Machine-learning estimates for materials that may not exist (not first-principles results)

Zr3Ti3Mn10Ga3W3 (space group I4mm) by ML-DFT-r2SCAN => plasma frequency 2.0 eV
Ca3Pd2Si4 (space group C2/m, No. 12) by ML-DFT-r2SCAN => plasma frequency 3.7 eV
CaMg2V2Pd (space group P321, No. 150) by ML-DFT-r2SCAN => plasma frequency 2.3 eV
Au6Zn (space group R-3m, No. 166) by ML-DFT-r2SCAN => plasma frequency 8.3 eV
Zr3Zn2Pd3Pt6 (space group Pm, No. 6) by ML-DFT-r2SCAN => plasma frequency 3.1 eV
La9InAl2 (space group P4/mmm) by ML-DFT-r2SCAN => plasma frequency 3.3 eV
BaCa4Ag (space group P21/m, No. 11) by ML-DFT-r2SCAN => plasma frequency 2.1 eV
Zn6AuGa (space group I4/mmm) by ML-DFT-r2SCAN => plasma frequency 8.5 eV
Ni6AlAs (space group P4/mmm, No. 123) by ML-DFT-r2SCAN => plasma frequency 2.2 eV
Mo5FeIr6 (space group Immm, No. 71) by ML-DFT-r2SCAN => plasma frequency 4.3 eV
Sr4Sc4In2SnN3 (space group P4/mmm, No. 123) by ML-r2SCAN+rVV10 => plasma frequency 2.1 eV
BaSr2Si14Rh14Au7 (space group C2/m, No. 12) by ML-DFT-r2SCAN => plasma frequency 3.1 eV
Y4InTeSe2 (space group P2/m, No. 10) by ML-r2SCAN+rVV10 => plasma frequency 3.3 eV
Sr2Pt3In4 (space group P-62m, No. 189) by ML-DFT-r2SCAN => plasma frequency 4.2 eV
HfMoAgAu (space group P4mm, No. 99) by ML-DFT-r2SCAN => plasma frequency 4.2 eV
YScHf2As4 (space group P2/m, No. 10) by ML-DFT-r2SCAN => plasma frequency 4.9 eV